Output of a DFT surrogate for materials that may not exist:

When C₁₆H₁₆Cu₂ (space group P2₁/c) is calculated with ML-hybrid DFT (HSE06), the estimated Eg is 3.80 eV.